Surrogate-model predictions for materials that may not exist:

## InAs/Al$_{0.875}$In$_{0.125}$As heterojunction, strained to InAs (001)
ML-HSE06+SOC results
remark: this method failed a lab check
CBO (In$_{0.125}$Al$_{0.875}$As relative to InAs): 0.89 eV

## InP$_{0.6875}$As$_{0.3125}$/In$_{0.1875}$Al$_{0.8125}$As$_{0.75}$Sb$_{0.25}$ heterojunction, strained to In$_{0.375}$Al$_{0.625}$As (001)
ML-HSE06+SOC results
remark: this method failed a lab check
VBO (InAs$_{0.3125}$P$_{0.6875}$ relative to In$_{0.1875}$Al$_{0.8125}$As$_{0.75}$Sb$_{0.25}$): -0.11 eV

## a-As–S (12 at.% As and 88 at.% S)
ML-r2SCAN+D3 results
remark: a learned potential made the glass
formation energy per atom: 0.02 eV/atom

## Be$_6$O$_3$S$_3$Te$_4$Zn$_4$ in P1
ML-GW (G₀W₀@HSE06) results
predicted VBM–CBM gap: 3.70 eV

## TiO(NO3)2 in I-4, C on N's site
ML-r2SCAN with HSE06 band edges results
remark: further charges may be stable
(0/-) thermodynamic transition level above the valence band edge: 2.01 eV

## SrHgO2 in Pnn2
ML-r²SCAN results
bulk modulus B: 56 GPa

## Co2Si3O8 in C2/m, (201) surface
ML-RPBE results
H adsorption energy (RPBE): 0.56 eV

## Al$_3$AuBa$_2$Ga$_4$ in P$\bar{4}$m2
ML-r²SCAN results
free-carrier plasma frequency: 4.13 eV

## amorphous Hf71La15Nb9Al5 oxide
ML-r2SCAN+rVV10 results
remark: a learned potential made the glass
E-modulus: 128 GPa

## hexagonal LaZn$_5$(10$\bar{1}$0) covered by cubic Al(100)
ML-r2SCAN+rVV10 results
remark: this method failed a lab check
work per unit area to separate the interface into two free surfaces: 2.26 J m⁻²

## CdCu$_6$Fe$_2$S$_{12}$Sn$_3$ in I$\bar{4}$
ML-HSE06 results
predicted VBM–CBM gap: 1.33 eV

## cubic NaCl(100) covered by cubic Cu$_{15}$Si$_4$(100)
ML-r2SCAN+rVV10 results
remark: this method failed a lab check
work per unit area to separate the interface into two free surfaces: 0.42 J m⁻²